At the ML-r²SCAN level, Zr3Cu4Ga2 (C2/m) shows an estimated energy gap of 0.00 eV.

At the ML-HSE06 level, BaAl2Se4 (I422, no. 97) shows an estimated energy gap of 3.93 eV.

At the ML-r²SCAN, over all directions level, SrP8N14 (Cmcm, no. 63) shows an electron band mass of 1.02 m₀.

At the ML-r²SCAN level, CaMgSi4 (Immm, no. 71) shows a ΔE_f of -0.13 eV/atom.